Surrogate-model predictions

{"compound": "ScPt(110) with a ScSe(100) overlayer", "method": "surrogate r2SCAN+rVV10", "work per unit area to separate the interface into two free surfaces [J m⁻²]": 1.22}
{"compound": "TiSe(10-10) with an YB4(001) overlayer", "method": "surrogate r2SCAN+rVV10", "work per unit area to separate the interface into two free surfaces [J m⁻²]": 1.79}
{"compound": "CuAu(101) on CaO(110) (rock salt structure)", "method": "surrogate r2SCAN+rVV10", "remark": "this method failed a lab check: a work of adhesion's change between two substrates", "reversible work per unit area to separate the interface into two free surfaces [J m⁻²]": 1.51}
{"compound": "MgTe2(110) with a Ni3S2(01-12) overlayer", "method": "surrogate r2SCAN+rVV10", "remark": "this method failed a lab check: work of separation", "work per unit area to separate the interface into two free surfaces [J m⁻²]": 1.14}
{"compound": "ZnGa2Te4(100) with a FePd(001) overlayer", "method": "surrogate r2SCAN+rVV10", "remark": "this method failed a lab check: work of separation", "work per unit area to separate the interface into two free surfaces [J m⁻²]": 1.66}
{"compound": "P-3m1 PtSe2(0001) on Fm-3m ZrN(100)", "method": "surrogate r2SCAN+rVV10", "work per unit area to separate the interface into two free surfaces [J m⁻²]": 1.47}
{"compound": "Fm-3m Cu(100) on C2/c LiTa3O8(110)", "method": "surrogate r2SCAN+rVV10", "remark": "this method failed a lab check: work of separation", "work per unit area to separate the interface into two free surfaces [J m⁻²]": 0.7}
{"compound": "LuN(100) with a V3Si(100) overlayer", "method": "surrogate r2SCAN+rVV10", "remark": "this method failed a lab check: work of separation", "work per unit area to separate the interface into two free surfaces [J m⁻²]": 2.59}